Surrogate-model predictions

With estimated r2SCAN+rVV10, we obtain for Pnma yttrium fluoride (010)/Pbca hafnium oxide (010) a work of separation of 1.42 J/m².

With estimated r2SCAN+rVV10, we obtain for Pm-3m TiRe(100)/Pm-3m TbHg(110) a work of separation of 3.39 J/m².

Calculations on P63/mmc PdTe(10-10) on P4/nmm NdOCl(001) with estimated r2SCAN+rVV10 (remark: this method failed a lab check: work of separation) yield a work of separation of 0.22 J/m².

Calculations on P63/mmc NiSb(10-11) on P-3m1 CaCd2Sb2(10-11) with estimated r2SCAN+rVV10 (remark: this method failed a lab check: work of separation) yield a work of separation of 1.26 J/m².

With estimated r2SCAN+rVV10, we obtain for Fd-3m PrPt2(110)/Fm-3m sodium oxide (110) (remark: this method failed a lab check: work of separation) a work of separation of 1.87 J/m².

Calculations on Fm-3m Cu(100) on P63/mmc Cd(10-10) with estimated r2SCAN+rVV10 yield a work of separation of 2.29 J/m².

Calculations on I-4 ZnGa2Se4(001) on I-42m Cu2CdSnS4(001) with estimated r2SCAN+rVV10 yield a work of separation of 0.94 J/m².

With estimated r2SCAN+rVV10, we obtain for Imm2 copper germanium telluride (010)/P4/nmm praseodymium oxyiodide (001) (remark: this method failed a lab check: work of separation) a work of separation of 0.2 J/m².

With estimated r2SCAN+rVV10, we obtain for Fm-3m potassium telluride (111)/I41/amd lutetium phosphate (110) a work of separation of 0.53 J/m².

Calculations on P4/mmm iron platinum (100)/P42/mnm titanium dioxide (100) with estimated r2SCAN+rVV10 (remark: this method failed a lab check: work of separation) yield a work of separation of 1.37 J/m².

Calculations on F-43m VFeSb(100)/Fm-3m calcium sulfide (100) with estimated r2SCAN+rVV10 yield a work of separation of 1.34 J/m².

With estimated r2SCAN+rVV10, we obtain for P6/mmm aluminum diboride (10-11)/P-6m2 tantalum nitride (10-10) a work of separation of 2.13 J/m².

Calculations on P-3m1 Ti2O(01-11) on P-3m1 CaMg2Bi2(10-11) with estimated r2SCAN+rVV10 (remark: this method failed a lab check: work of separation) yield a work of separation of 1.2 J/m².

With estimated r2SCAN+rVV10, we obtain for Cmcm FeAl6(100)/P42/nmc zirconia(100) (remark: this method failed a lab check: work of separation) a work of separation of 1.96 J/m².

Calculations on Pmn21 silver thiophosphate (100)/Pnma barium hydride (001) with estimated r2SCAN+rVV10 yield a work of separation of 1.12 J/m².

With estimated r2SCAN+rVV10, we obtain for a palladium(001)/Ca-terminated calcium titanate (010) stack (remark: this method failed a lab check: a work of adhesion's change between two substrates) a work of separation of 1.39 J/m².

With estimated r2SCAN+rVV10, we obtain for an AgMg(110)/V-terminated vanadium aluminum carbide (0001) stack (remark: this method has passed no lab check, and failed one on pairs that react) a work of separation of 3.31 J/m².

Calculations on P42/mnm magnesium fluoride (100)/P-31m lead metaantimonate (10-11) with estimated r2SCAN+rVV10 yield a work of separation of 0.66 J/m².

With estimated r2SCAN+rVV10, we obtain for Pm-3m MgAu(110)/R-3m strontium cyanamide (01-12) (remark: this method failed a lab check: work of separation) a work of separation of 0.75 J/m².

Calculations on P4/nmm lead chlorofluoride (001)/Pnma copper antimony disulfide (001) with estimated r2SCAN+rVV10 yield a work of separation of 0.25 J/m².

With estimated r2SCAN+rVV10, we obtain for P6/mmm LaCu2(0001)/P4/mmm NbRu(101) a work of separation of 3.36 J/m².

Calculations on P213 PdGa(100)/R-3c gallium borate (10-14) with estimated r2SCAN+rVV10 (remark: this method failed a lab check: work of separation) yield a work of separation of 0.73 J/m².

Calculations on Im-3m molybdenum(110)/P2/c scandium niobate (110) with estimated r2SCAN+rVV10 (remark: this method failed a lab check: work of separation) yield a work of separation of 1.62 J/m².

Calculations on Pm-3n V3Sb(100)/I4/m Ti5Se4(110) with estimated r2SCAN+rVV10 yield a work of separation of 1.77 J/m².

With estimated r2SCAN+rVV10, we obtain for Im-3m potassium(110)/Fm-3m cadmium fluoride (111) (remark: this method failed a lab check: work of separation) a work of separation of 1.49 J/m².

Calculations on P4/mmm NbIr(101)/I4/mcm copper dialuminide (211) with estimated r2SCAN+rVV10 yield a work of separation of 3.84 J/m².

Calculations on P42/mnm V8N(100)/F-43m boron nitride (110) with estimated r2SCAN+rVV10 (remark: this method failed a lab check: work of separation) yield a work of separation of 3.79 J/m².

With estimated r2SCAN+rVV10, we obtain for Fm-3m gold(110)/Pm-3m LaZn(100) a work of separation of 3.38 J/m².

With estimated r2SCAN+rVV10, we obtain for Fm-3m lithium bromide (100)/Fd-3m lanthanum stannate (100) a work of separation of 0.61 J/m².

Calculations on R32 Ni3S2(10-11) on Pmmn RuB2(110) with estimated r2SCAN+rVV10 yield a work of separation of 2.06 J/m².

Calculations on I4/mcm Hf2Ge(101)/P63/mmc erbium(10-10) with estimated r2SCAN+rVV10 yield a work of separation of 2.75 J/m².

Calculations on Pm-3m cobalt aluminide (110)/P-6m2 gallium selenide (0001) with estimated r2SCAN+rVV10 (remark: this method failed a lab check: work of separation) yield a work of separation of 0.53 J/m².